Cd₂Mg₅Si₈O₂₂F₂ (C2/m); ML-r²SCAN; m*_pol (electron) 0.8 mₑ
CuAlAs₂ (P-42₁m); ML-r²SCAN; m*_pol (electron) 0.31 mₑ
Ga₄Te₃S (P6₃mc); ML-r²SCAN+rVV10 and r²SCAN; m*_pol (electron) 0.33 mₑ
BiSF (Pnma); ML-r²SCAN+rVV10 and r²SCAN; m*_pol (electron) 0.8 mₑ
YCSe4 (P-1); ML-r²SCAN+rVV10 and r²SCAN; m*_pol (electron) 1.2 mₑ
MgN (Fm-3m); ML-r²SCAN; m*_pol (electron) 0.8 mₑ
Ge2Bi2P2Se13 (P4/mmm); ML-r²SCAN+rVV10 and r²SCAN; m*_pol (electron) 0.4 mₑ
Ca₂LuAg₅Se₆ (C2/m); ML-r²SCAN; m*_pol (electron) 0.27 mₑ
Sr₂AsI (R-3m); ML-r²SCAN+rVV10 and r²SCAN; m*_pol (electron) 0.6 mₑ
KAl(NH₂)₄ (C222₁); ML-r²SCAN; m*_pol (electron) 0.9 mₑ
Cd₂Ga₄Mo₂PtO₁₄ (P1); ML-r²SCAN; m*_pol (electron) 6 mₑ
Mg₃ScN₃ (P4/mmm); ML-r²SCAN; m*_pol (electron) 0.4 mₑ